According to ML-PBE0, ordered Mg0.1875Zn0.8125O in Pmm2 has an E_form of -1.8 eV per atom.
At the ML-r2SCAN+rVV10 level, RbSr4Sb3O in I4/mcm shows a conduction-band effective mass of 0.9 m0.
According to ML-HSE06, amorphous Sr42Si33Al25 oxide (remark: a learned potential made the glass) has an estimated E_g (with band tails) of 5.2 eV.
At the ML-r²SCAN level, MoFe3B4 in Pmmn shows a ρ(300 K) of 39 uOhm cm.
At the ML-r²SCAN level, a-SiO2/(Y,Ti)O_x/a-HfO2 (Y:Ti = 75:25 in the interlayer) (remark: a learned potential made the glass; this method failed a lab check; the HfO2 is largely crystalline) shows a ΔV_T of -0.28 V.
According to ML-r²SCAN, FrBa(BH4)3 in P2_12_12 has a valence-band hole effective mass of 5 m0.
At the ML-r²SCAN level, Hf6Ru5Ir in Immm shows a G of 98 GPa.
At the ML-r²SCAN level, Al0.42Ta0.33La0.25O1.83 glass (remark: a learned potential made the glass) shows a formation energy per atom (ΔE_f) of -3.3 eV per atom.
According to ML-r2SCAN with HSE06 band edges, a CrP2 contact to Cd2SeTe (001) (remark: this method failed a lab check) has an electron barrier height of 0.2 eV.
At the ML-HSE06 + spin-orbit coupling level, the interface of AlP with Al0.9375Ga0.0625As on GaP0.9375Sb0.0625(001) (remark: this method failed a lab check) shows a conduction band offset E_c(Al0.9375Ga0.0625As) − E_c(AlP) of 0.2 eV.
According to ML-r2SCAN+rVV10 with HSE06 band edges, Pd (111) in contact with LiGaO2 (100) has an electron barrier height of 2.3 eV.
According to ML-RPBE, the (11-22) facet of Sc2HfN3 in P-3m1 has a N adsorption energy (RPBE) of 0.4 eV.
According to ML-r²SCAN, Ti2Mn2C3 in C2/m has an estimated band gap of 0.0 eV.
According to ML-r2SCAN+rVV10, bilayer InSiTe (remark: this method failed a lab check) has an energy per unit area required to separate the layers of 0.26 J m⁻².
According to ML-r²SCAN, the sulfur–hafnium anti-site defect pair in ordered Hf1.5Ti0.5S3 in P4/nmm (charge: 0) has a formation energy of a close antisite pair of 5.1 eV.
According to ML-r2SCAN+rVV10, RuAl (110) in contact with TaSi2 (11−21) (remark: this method failed a lab check) has a reversible work per unit area to separate the interface into two free surfaces of 4.2 J m⁻².